Surrogate-model predictions for known or invented materials:

formula  functional  valence offset (film less substrate) [eV]
cubic ScN (100) on hexagonal InGaO3 (10-12)  ML-r2SCAN+rVV10 with HSE06 band edges  2.83